Estimates, from a fitted model

Columns: ML-estimated bulk modulus [GPa]; ML-estimated thermal conductivity [W/(m K)]; ML-estimated shear modulus [GPa]
MnAsSe3 is 33 3.4 17.8
tetragonal YbVS4 (space group I41/amd, no. 141) is 60 2.2 22.6
MnAl2O3.68Se0.32 is 160 5.9 67
SrNi2As1.23P0.77 is 66 18 37.6
HfCu2TeO6 is 79 2.3 44.6
Ba1.9Sr0.1Nb2O7 is 100 1.2 54
Cs3Ni2Bi6P7Se30 is 24 0.54 12.6
MnSe1.96O0.04 is 54 2.3 29.0
Ni2ZnReO6 (space group Fm-3m) is 190 3.6 63
Cu2.82Co0.18N0.98O0.05 is 130 2.9 38.4
HoPt4Ge12 is 120 7.6 23.0
SiFO is 16 5.0 14.2
Cr1.2Ni0.8SiO4 (space group Pnma) is 170 4.6 88
Mn6Ge2N3 is 120 7.3 75
Be2IrO4 is 210 13 90
Zn0.47TeBe0.53 is 56 11 31.3
orthorhombic BaEu2O4 (space group Pnma, no. 62) is 110 2.6 51
YbZnPO is 110 4.0 51
KB(CAs)4 is 16 3.8 8.6
HClO is 8 1.6 4.80
SrMgO2 is 110 5.7 72
Y3Ir2Sn3 is 100 11 51
Ba2CrTe5Al is 33 0.64 17.0
Sm2Ti3Mn8Al16Ni6 is 120 10 79